Surrogate-model predictions.

Pd (palladium), dilute solid solution of strontium; ML-DFT-r2SCAN; enthalpy of solution from the pure element -0.6 eV